ZrCr2/InAlP2(001) contact | ML-DFT (r2SCAN) | interface energy -0.45 J/m²
TiPdSi4 (space group Pbam), neutral Va_{Ti} center, in the titanium-rich limit | ML-DFT (r2SCAN) | defect formation energy 2.52 eV